* Ba4Sr2Br9Cl3 (I4mm): ML-r²SCAN+U+rVV10 shifted to the HSE06 gap absorption coefficient at 589 nm from direct transitions 0.0 per μm
* FeGa4N5 (P-4m2): ML-r2SCAN mass per unit volume 5.92 g/cm3
* Ce3Pt3Zn (Cmcm): ML-r2SCAN small-sphere absorption in water over the 700–1350 nm range 5.18 μm²/μm³
* Sn3Sb4 (#215), antimony-site tellurium (Te_Sb), in the growth that favours it most: ML-r²SCAN with HSE06 band edges (remark: further charges may be stable) charge-state +1 formation energy (EF at the VB maximum) 0.44 eV